| Compound | Space group | Case | Theory | Remark | Acceptor level (−/0) above Ev [eV] |
|---|---|---|---|---|---|
| TlY3O6 | R-3, no. 148 | N_O defect | ML-HSE06 | further charges may be stable | 1.9 |
| SrZnPF | Pmm2, no. 25 | P_F defect | ML-HSE06 | further charges may be stable | 1.2 |
| MgZrN2 | I41/amd, no. 141 | Ga_Zr defect | ML-HSE06 | further charges may be stable | 0.0 |
| ZnSiSe | Pmn21, no. 31 | P_Se defect | ML-r2SCAN+rVV10 with HSE06 band edges | further charges may be stable | 0.2 |
| Ca(N3)2 | Fddd, no. 70 | O_N defect | ML-r2SCAN with HSE06 band edges | further charges may be stable | 2.8 |
| CdInPS | R3m | Ni on In's site | ML-HSE06 | further charges may be stable | 0.5 |
| Zr2Ti3MoO13 | C2, no. 5 | Y_Zr defect | ML-DD-RSH-CAM | further charges may be stable | 1.4 |
| CdSiAsP | Cc, no. 9 | V_As defect | ML-r2SCAN with HSE06 band edges | further charges may be stable | 0.7 |
| AuCl | I41/amd, no. 141 | S_Cl defect | ML-r2SCAN+rVV10 with HSE06 band edges | further charges may be stable | 1.1 |
| BaGa2Si2O8 | C2/c, no. 15 | Cr_Ga defect | ML-DD-RSH-CAM | further charges may be stable | 6.1 |
| ordered MgSe0.75S0.25 | Pmn21, no. 31 | V_Se defect | ML-DD-RSH-CAM | further charges may be stable | 4.6 |
| CaMnHf2Se6 | R3, no. 146 | Cd_Ca defect | ML-r2SCAN with HSE06 band edges | further charges may be stable | 2.0 |
| KHF2 | I4/mcm, no. 140 | Na_K defect | ML-r2SCAN with HSE06 band edges | further charges may be stable | 8.7 |
| BaSrAg2Te2F2 | P4mm, no. 99 | S_F defect | ML-r2SCAN with HSE06 band edges | further charges may be stable | 0.1 |
| KAlH2 | Cmcm, no. 63 | Ti_Al defect | ML-r2SCAN with HSE06 band edges | further charges may be stable | 1.9 |
| PbSe2 | Pa-3, no. 205 | Zr_Se defect | ML-r2SCAN+rVV10 with HSE06 band edges | further charges may be stable | 0.3 |
| Na5Nd4Si4O16F | I-4, no. 82 | Al_Si defect | ML-HSE06 | further charges may be stable; 4f levels left out | 1.1 |
| leiteite ZnAs2O4 | - | N_O defect | ML-HSE06 | further charges may be stable | 1.7 |
| CaSc2Te4 | Pnma, no. 62 | Zr_Sc defect | ML-r2SCAN with HSE06 band edges | further charges may be stable | 1.2 |
| Mg2HfTiN4 | R-3m | N on Mg's site | ML-DD-RSH-CAM | further charges may be stable | 1.2 |
| K2Se | Fm-3m, no. 225 | Se_i defect | ML-HSE06 | further charges may be stable | 2.3 |
| SbOF | Pnma | Sn on Sb's site | ML-r2SCAN+rVV10 with HSE06 band edges | further charges may be stable | 1.2 |
| SrIn2Se4 | Fddd, no. 70 | In_Sr defect | ML-r2SCAN+rVV10 with HSE06 band edges | further charges may be stable | 1.3 |
| BaSi2(AsO4)2 | P21/c | N on O's site | ML-r2SCAN with HSE06 band edges | further charges may be stable | 2.3 |